Neural-network predictions for known or invented materials (not first-principles results):

ML-DFT-HSE06 run on Sn₂TeS (P2₁/c) finished: estimated electronic band gap = 0.89 eV
ML-r2SCAN with hybrid band edges run on a-Si₀.₈Sm₀.₂O₁.₉ in contact with Si (remark: a learned potential made the glass; this method failed a lab check; 4f levels left out) finished: conduction-band offset (Si₀.₈Sm₀.₂O₁.₉ minus Si) = 2.54 eV
ML-DFT-r2SCAN run on 6H-SiC (0001̄) with a CrGe overlayer finished: interfacial energy γ = 2.25 J m⁻²
ML-DFT-r2SCAN run on KY₂S₃ (P6₃/mmc) finished: formation enthalpy = -2.19 eV atom⁻¹
ML-DFT-r2SCAN run on VPt2 on InAlP2(001) finished: interfacial energy γ = 0.54 J m⁻²
ML-DFT-r2SCAN run on Zr₃AsTe₃(0001) surface (P6₃/m) finished: electron work function = 4.32 eV
ML-DFT-r2SCAN run on HoHP₄O₁₂ (P2₁/c) finished: hole eff. mass = 22.6 m₀
ML-r2SCAN+rVV10 run on amorphous Ag10Se64Te26 (remark: a learned potential made the glass) finished: mass density ρm = 5.33 g cm⁻³
ML-r2SCAN+rVV10 with HSE06 band edges run on 1L BiOCl supported on Cu (110) (remark: this method failed a lab check) finished: n-type SBH = -0.43 eV
ML-r2SCAN+rVV10 run on CuAu(101) on ZrSi(210) (FeB structure) (remark: this method failed a lab check) finished: separation work = 2.66 J m⁻²
ML-DFT-r2SCAN run on Tl3InBiSbTe2S4 (P-1) finished: static relative permittivity = 68
ML-DFT-r2SCAN run on NaGeIO₆ (P312), calculated at 300 K finished: κ_lat without phonon-isotope scattering = 9.5 W/mK
ML-DFT-r2SCAN run on HfNbTi14 (R3m) finished: formation enthalpy = 0.08 eV atom⁻¹
ML-DFT-r2SCAN run on Ra₂₄CoMo₇O₄₈ (P1̄) finished: bulk modulus B0 = 80 GPa
ML-DFT-r2SCAN run on Sc₁₀Sb₂Au₃C₈ (Cm) finished: Drude plasma frequency = 2.56 eV
ML-r2SCAN+rVV10 run on KNdSe₂ (R3̄m) finished: electron band mass = 0.53 m₀